Estimates, from a fitted model

For each compound: ML-estimated band-gap energy [electronvolts]; ML-estimated bulk modulus [GPa]
KGe₀.₇₅Si₀.₂₅BiS₄ = 2.0 23
AgPbSbSe₃ = 0.76 40
In₀.₉₅₃₅K₀.₀₁₉₅Te = 0.45 28
TbGeTlSe4 = 1.7 31
Zr0.92Ti0.08CoSb = 0.9 130
K₄Al₄Sb₁₉ = 0.8 24
Ge₀.₄₁Sn₀.₅₉Sb₄Te₇ = 0.36 34
Ca2ZnIr0.85V0.15O6 = 1.1 140
POsTe = 0.9 150
Be₀.₂Mg₀.₈O = 7.8 170
Ge₀.₂₉Ca₀.₇₁Te = 1.5 39
K₃Zr₂Cu₃S₇ = 1.6 42
Tb₄Ti(SeS)₄ = 0.49 71
KIn₃S₂As₂ = 1.4 34
Y3CuGeS7 = 2.5 72
Ga₂As₃Br₉O₆ = 3.3 11
Cs₂.₉₂K₀.₀₈Mn₂O₄ [No. 14] = 1.9 37
SnSe₀.₅S₀.₅ = 1.0 37
P₀.₉₅Sn₀.₀₅ = 1.1 26
Fe₀.₈Co₀.₂In₃Se₆ = 1.3 37
SiSbTe2.97S0.03 = 0.61 31
Ca2SiSe3.92O0.08 = 2.8 41
K₂Be₂Ge₆O₁₅ = 5.2 68
GeS₀.₅₃Se₀.₄₇ = 1.4 39
ZnPSe = 1.7 45
Na₂TeMoO₆ = 3.8 37
Ag2SnHgSe3O = 1.1 36
NaLiS = 4.0 36
ScSe₃Ag₃ = 0.9 58
GeS₀.₂₅Se₀.₇₅ [No. 62] = 1.3 38
Cs₂AgNdCl₆ [No. 225] = 4.8 26
NaScAs1.98P0.02O7 [C2] = 5.1 77